Machine-learning estimates for known or invented materials:

[ML-r2SCAN+rVV10 with HSE06 band edges] SrP (10-10)/CaMg2N2 (0001) interface: band offset VBM(SrP) − VBM(CaMg2N2) = 0.69 eV
[ML-DFT-r2SCAN] Au1 Co2 Ir1 (I4/mmm, #139): plasma frequency ωp = 5.54 eV
[ML-DFT-r2SCAN] Zr3InN (Cmcm), neutral N vacancy, N-rich: formation energy = 4.76 eV
[ML-DFT-r2SCAN] Ca3 O4 Sn1 (C2/m, #12): formation energy from the elements = -2.69 eV per atom
[ML-DFT-r2SCAN] Pd4 Rh4 Te1 Zn6 (P4mm, #99): estimated E_gap = 0.00 eV
[ML-DFT-r2SCAN] Pd2 Sc1 (Fd-3m, #227): formation energy from the elements = -0.71 eV per atom
[ML-DFT-r2SCAN] Hf4 Mo1 Ru3 (P4/mmm, #123): formation energy from the elements = -0.64 eV per atom
[ML-DFT-HSE06] Sb67S29Se4 glass (remark: a learned potential made the glass): estimated electronic band gap ignoring tail states = 1.39 eV
[ML-r2SCAN with HSE06's shift] Sn49In51 glass (remark: a learned potential made the glass; this method failed a lab check): estimated Tauc-plot optical bandgap = 0.80 eV
[ML-DFT-r2SCAN] 63SiO2–13.7La2O3–13.7Sc2O3–9.6Ta2O5 glass (mol%) (remark: a learned potential made the glass): estimated gap with tail states = 4.24 eV
[ML-DFT-r2SCAN] N2 Na1 O12 Rh1 S2 (R3, #146): high-frequency dielectric constant ε∞ (r2SCAN) = 3.32
[ML-DFT-HSE06] Ge2 In6 S1 Te10(102) (P21/c, #14), from the bulk band edges: ionization potential (IP) = 5.59 eV
[ML-r2SCAN+rVV10] Ge5 Na6 S11 Si2 (I4/mmm, #139): K0 = 32.1 GPa
[ML-r2SCAN+rVV10] Rh3 Sb1 Te2 (P21/m, #11): estimated E_gap = 0.00 eV
[ML-DFT-r2SCAN] 62.6La2O3–37.4SiO2 glass (mol%) (remark: a learned potential made the glass): formation energy = -3.47 eV per atom
[ML-DFT-r2SCAN] Ag2 Ba1 Hf1 S4 (I222, #23): orientation-averaged linear expansion coefficient α(300 K) = 13.5 ppm/K